# Estimates from a network trained on simulations for materials that may not exist (not first-principles results)

PbFCl-type GdOCl (at 300 kelvin) was studied in ML-r2SCAN+rVV10, where its κL equals 5.7 W/mK. C4 Cd1 Cs2 N4 (space group C2/m, No. 12) was studied in ML-r²SCAN, where its atomisation energy per atom equals 4.85 eV atom⁻¹.